Crystal	Space group	Functional	Real part of the complex refractive index at 589 nm
TiCs2P2	Ibam	ML-r2SCAN+rVV10 shifted to the HSE06 gap	2.76